{"formula": "LaMg4Si2", "sg": "Cmmm", "xc": "ML-r2SCAN", "E_coh [eV/atom]": 3.23}
{"formula": "Ag₃InAl₂Se₆", "sg": "I4̄", "xc": "ML-r2SCAN+rVV10", "electron effective mass me* along the c direction [m_e]": 0.157}
{"formula": "FrC₃H₂S", "sg": "P1̄", "xc": "ML-r2SCAN + spin-orbit coupling", "spin-splitting coefficient αVB [eV Å]": 0.0000}
{"formula": "Fe₅Cu₄Sn", "sg": "P4/mmm", "xc": "ML-r2SCAN", "imaginary permittivity ε″ at 633 nm": 16.2}
{"formula": "Ho₆AgIn₂", "sg": "C2/c", "xc": "ML-r2SCAN+rVV10", "elastic constant C44 [GPa]": 34.1}
{"formula": "Sr₃Sc₃Ti₆Ni₆Sb₁₄", "sg": "P6₃/mmc", "xc": "ML-r2SCAN+rVV10", "reflectivity (550 nm) [%]": 46.1}
{"formula": "a-Na₂O-SiO₂ (molar ratio 36.1:63.9)", "xc": "ML-r2SCAN+rVV10", "remark": "a learned potential made the glass", "average cation coordination": 4.53}
{"formula": "Sr₄In₂S₅", "sg": "Pna2₁", "case": "absolute temperature 300 K", "xc": "ML-r2SCAN", "thermal-conductivity-weighted median phonon lifetime [ps]": 8.9}
{"formula": "SrLa₂O₄", "sg": "Fd3̄m", "xc": "ML-r2SCAN + spin-orbit coupling", "SOC-induced conduction-band spin splitting [meV]": 0.0}
{"formula": "RaGaIO6", "sg": "P312", "xc": "ML-r2SCAN", "zero-point energy (ZPE) [meV/atom]": 68.9}
{"formula": "ordered Sr₁.₅Ca₁.₅Lu₄O₉", "sg": "R32", "case": "absolute temperature 300 K", "xc": "ML-r2SCAN", "CV per unit volume [MJ/(m³ K)]": 2.38}
{"formula": "PrRuGe", "sg": "P-1", "xc": "ML-r2SCAN", "root-mean-square Fermi velocity [×10⁵ m/s]": 2.73}
{"formula": "CoMgAgO₄", "sg": "R3m", "xc": "ML-r2SCAN+U", "estimated minimum direct band gap with spin-orbit coupling [eV]": 0.82}
{"formula": "SrMg₂PtIn", "sg": "I4mm", "xc": "ML-r2SCAN", "atomization energy per atom with SOC [eV/atom]": 3.10}
{"formula": "Ca3Ga2N4", "sg": "C2/c", "case": "Dy on Ca's site, in the growth that favours it most", "xc": "ML-r2SCAN with HSE06 band edges", "remark": "further charges may be stable", "formation energy (charge +1, Fermi level at VBM) [eV]": -0.98}
{"formula": "ZrNi₂Si₃", "sg": "I4/mmm", "xc": "ML-r2SCAN", "reflectivity (633 nm) [%]": 51.0}
{"formula": "InTiO₃F", "sg": "P2₁/m", "xc": "ML-r2SCAN + spin-orbit coupling", "spin-splitting coefficient αVB [eV Å]": 0.0000}
{"formula": "GdSeF", "sg": "P4/nmm", "xc": "ML-r2SCAN", "vib. free energy (200 K) [meV/atom]": 9.4}
{"formula": "MoPd2Au", "sg": "P4/mmm", "xc": "ML-r2SCAN", "imaginary part of the interband dielectric function at 3 eV": 19.1}
{"formula": "SrAg2RhF8", "sg": "P2/m", "xc": "ML-r2SCAN", "magnetization M [μ_B/atom]": 0.084}
{"formula": "Lu2ReSi6", "sg": "Pbam", "xc": "ML-r2SCAN", "estimated SOC-corrected band gap [eV]": 0.00}
{"formula": "C₁₀F₆Cl₆CoN₂", "sg": "P4̄b2", "xc": "ML-r2SCAN+rVV10", "E(VB) − E(VB−1) in the spin channel of the valence-band maximum [eV]": 0.031}
{"formula": "SrIr₄P₃", "sg": "P4/mmm", "xc": "ML-r2SCAN", "remark": "probably metallic, and in good metals electrons carry most of the heat", "minimal lattice thermal conductivity (k_min) [W/mK]": 0.773}
{"formula": "Ga11Bi2Br2N2O2F11", "sg": "P1", "xc": "ML-r2SCAN+rVV10 shifted to the HSE06 gap", "static refractive index n(0)": 2.14}
{"formula": "Ga(010) in contact with Si-terminated Mo₃Si(110)", "xc": "ML-r2SCAN+rVV10", "remark": "this method failed a lab check", "work of adhesion Wad (at most 2γ_metal) [J/m²]": 2.45}
{"formula": "LiLaZnP2O8", "sg": "Cm", "xc": "ML-r2SCAN", "infrared intensity sum [km/mol]": 8836}
{"formula": "Ba2SnSb2", "sg": "P21/c", "xc": "ML-r2SCAN + spin-orbit coupling", "conduction band spin splitting parameter αc [eV Å]": 0.0000}
{"formula": "RhAu₆Al₂", "sg": "Amm2", "xc": "ML-r2SCAN", "Fermi-level density of states g(EF) in the presence of SOC [per eV per atom]": 0.296}
{"formula": "Ba₃EuRhO₆(101̄1) surface", "sg": "R3̄c", "case": "from the bulk band edges", "xc": "ML-r2SCAN", "electron affinity [eV]": 2.34}
{"formula": "In₂TeSe₄", "sg": "I4/m", "xc": "ML-r2SCAN and r2SCAN+rVV10", "highest LO frequency of the IR-active modes [cm^-1]": 232}
{"formula": "Bi₂CuBaSe₅", "sg": "Pnma", "xc": "ML-r2SCAN+rVV10", "E_coh [eV/atom]": 3.57}
{"formula": "Cs₂MoS₄", "sg": "Pnma", "xc": "ML-r2SCAN + spin-orbit coupling", "spin-splitting coefficient αVB [eV Å]": 0.0000}